Estimates, from a fitted model

# ML-estimated enthalpy of formation [eV per atom]
P21/c MoPb2O4: -1.6
Ru$_{4}$Ga$_{13}$: -0.37
Li$_{2}$MnAu: -0.28
Cu$_{0.92}$Co$_{2.07}$S$_{3.7}$Se$_{0.3}$: -0.50
Eu2(SO4)3: -2.2
LaO (lanthanum monoxide): -3.1
Pmmm Sr$_{2}$ScMn$_{3}$O$_{7}$: -2.8
R$\bar{3}$m Na$_{7}$Si$_{13}$: -0.04
C$_{0.8}$N$_{0.2}$Nb: -0.8
LaIn13: -0.17
I4$_{1}$/a H$_{6}$S$_{9}$Rh$_{2}$: -0.27
Sr(NaO)$_{2}$: -2.1
K2Te2Mo3S16: -0.54
SbAu: -0.05
As$_{2}$W$_{3}$O$_{11}$: -1.9
MgH$_{4}$(BrO)$_{2}$: -1.4
KPrTeS: -1.9
CsYF$_{4}$: -4.0
Ag$_{3}$Se$_{2}$: -0.11
LaSc$_{2}$Al$_{6}$Cu$_{6}$: -0.42
Ca3Al2: -0.28
AsMg: -0.59
LiLaO2: -3.1
La$_{0.94}$Ce$_{0.06}$H$_{1.9}$: -0.71